Estimates for ideal, clean interfaces

According to ML-estimated r2SCAN+rVV10, ZnSb(001) grown on K2S3(110) has a work of separation W_sep of 0.44 J/m2.

At the ML-estimated r2SCAN+rVV10 level, Hf3AlN(010) grown on ZnO(0001)A (remark: this method failed a lab check: work of separation) shows a work of separation W_sep of 3.94 J/m2.